Q: What does ML-r2SCAN+U give for a ZnLaRhO4(110) slab (space group Imma, No. 74)?
A: The valence band maximum below the vacuum level is 3.85 eV.

Task: estimate the ML-r²SCAN result for the (100) surface of BaCa3O4 (space group I4/mmm).
Answer: valence band maximum below the vacuum level 3.53 eV

Task: estimate the ML-r2SCAN+rVV10 result for the (0001) surface of BeS (space group P-62c).
Answer: valence band maximum below the vacuum level 6.65 eV

Q: What does ML-r²SCAN give for the (102) face of LiBS2 (lithium metathioborate) (space group I-42d, No. 122)?
A: The valence band maximum below the vacuum level is 5.78 eV.

Q: What does ML-r²SCAN give for a Li3C2I(010) slab (space group Cm, No. 8)?
A: The valence band maximum below the vacuum level is 5.86 eV.

Q: What does ML-r²SCAN give for a CaOs2O6(100) slab (space group Pmc21, No. 26)?
A: The valence band maximum below the vacuum level is 4.92 eV.

Q: What does ML-r2SCAN+rVV10 give for the (110) surface of Tl3TaSe4 (space group I-43m)?
A: The valence band maximum below the vacuum level is 5.39 eV.

Q: What does ML-r²SCAN give for a Mg2Ta8O15(13-3) slab (space group C2/c, No. 15)?
A: The valence band maximum below the vacuum level is 3.86 eV.

Task: estimate the ML-r²SCAN result for a NaInAs2Se6(0001) slab (space group P-31c, No. 163).
Answer: valence band maximum below the vacuum level 6.26 eV

Task: estimate the ML-r2SCAN+rVV10 result for the (311) surface of CsNbN2 (space group Fd-3m).
Answer: valence band maximum below the vacuum level 2.78 eV

Q: What does ML-r2SCAN+rVV10 give for the (0001) face of Sb2S3 (antimony trisulfide) (space group R-3m, No. 166)?
A: The valence band maximum below the vacuum level is 5.91 eV.

Task: estimate the ML-r2SCAN+rVV10 result for a SnGeTeO(001) slab (space group P21/m, No. 11).
Answer: valence band maximum below the vacuum level 4.60 eV